Approximate values from a learned model for possibly hypothetical materials.

* Ti$_2$Cu$_2$Al (P4$_2$/mnm, #136): ML-r2SCAN spin polarisation P(E$_F$) 3 %
* Sr$_2$GaSiP (P2$_1$/m, #11): ML-r2SCAN band gap E$_g$ neglecting spin-orbit coupling (r2SCAN) 0.2 eV